Surrogate-model predictions

Interstitial Al (Al_i) diffusion in diamond-cubic Si (Fd-3m, No. 227) (triply positive) was studied in ML-estimated r2SCAN, where its migration barrier equals 1.24 eV.
Interstitial Ge (Ge_i) diffusion in garnet Y3Al5O12 (Ia-3d, No. 230) (net charge 0) was studied in surrogate r2SCAN, where its migration barrier equals 0.6 eV.
Interstitial P (P_i) diffusion in rhombohedral YOF (R-3m, No. 166) (triply positive) was studied in surrogate r2SCAN, where its migration barrier equals 1.55 eV.
Interstitial I (I_i) diffusion in diamond-cubic Ge (Fd-3m, No. 227) (singly negative) was studied in surrogate r2SCAN, where its migration barrier equals 1.22 eV.
Interstitial Hf (Hf_i) diffusion in rhombohedral LiTaO3 (R3c, No. 161) (doubly positive) was studied in ML-predicted r2SCAN, where its migration barrier equals 2.26 eV.
Diffusion of As-site Se via As vacancies in ordered zinc-blende In0.5Ga0.5As (P-4m2, No. 115) (net charge 0) was studied in ML-estimated r2SCAN, where its migration barrier equals 2.53 eV.
Within ML-r2SCAN, diffusion of Al-site C via Al vacancies in θ-Al2O3 (C2/m, No. 12) (doubly negative) is found to have a migration barrier of 3.4 eV.
Pd migration by the interstitial mechanism in ZrO2 (P42/nmc) (tetragonal, charge +2) was studied in ML-predicted HSE06, where its migration barrier equals 2.22 eV.
Interstitial Ta (Ta_i) diffusion in zircon-type HfSiO4 (I41/amd, No. 141) (net charge +4) was studied in estimated r2SCAN, where its migration barrier equals 0.94 eV.
Within ML-predicted r2SCAN, diffusion of Si-site vanadium via Si vacancies in 4H-SiC (P63mc, No. 186) (singly positive) is found to have a migration barrier of 5.51 eV.
Within estimated r2SCAN, Zr migration by the interstitial mechanism in GaN (P63mc) (wurtzite, charge +2) is found to have a migration barrier of 1.75 eV.
Ru migration by the interstitial mechanism in CdTe (F-43m) (zinc-blende, charge +2) was studied in ML-predicted r2SCAN, where its migration barrier equals 0.75 eV.
K migration by the interstitial mechanism in SnO2 (P42/mnm) (rutile, charge +1) was studied in ML-estimated r2SCAN, where its migration barrier equals 0.29 eV.
Ru migration by the interstitial mechanism in ZnO (P63mc) (wurtzite, charge +4) was studied in estimated HSE06, where its migration barrier equals 1.55 eV.
Within ML-r2SCAN, interstitial Sb (Sb_i) diffusion in bulk 2H-WS2 (P63/mmc, No. 194) (singly negative) is found to have a migration barrier of 0.97 eV.
Interstitial C (C_i) diffusion in rutile GeO2 (P42/mnm, No. 136) (net charge 0) was studied in ML-estimated r2SCAN, where its migration barrier equals 1.69 eV.